Estimates for ideal, clean interfaces

Al (001) deposited on YB6 (111) (calcium hexaboride structure) by surrogate r2SCAN+rVV10 (remark: this method has passed no lab check, and failed one on pairs that react) → work of separation 1.63 J/m2
P63/mmc Ti2InN (0001)/P63/mmc AuSn (0001) junction by surrogate r2SCAN+rVV10 → work of separation 3.63 J/m2
R-3m B6P (10-11)/P2/c InTaO4 (010) junction by surrogate r2SCAN+rVV10 → work of separation 2.11 J/m2
Ti (0001) deposited on C (001) (diamond structure) by surrogate r2SCAN+rVV10 (remark: this method failed its lab check) → work of separation 5.38 J/m2
I4/mmm NbGa3 (101)/Cmc21 K2Se3 (110) junction by surrogate r2SCAN+rVV10 (remark: this method failed a lab check: work of separation) → work of separation 1.3 J/m2
Pm-3m HfRu (111)/P-3m1 HfTe2 (0001) junction by surrogate r2SCAN+rVV10 → work of separation 1.74 J/m2
TiN (001) deposited on NaTaO3 (001) (orthorhombic perovskite structure) by surrogate r2SCAN+rVV10 (remark: this method failed a lab check: a work of adhesion's change between two substrates) → work of separation 1.25 J/m2
Im-3m V(110) on P63/mmc WS2(0001) by surrogate r2SCAN+rVV10 (remark: this method failed a lab check: work of separation) → work of separation 1.72 J/m2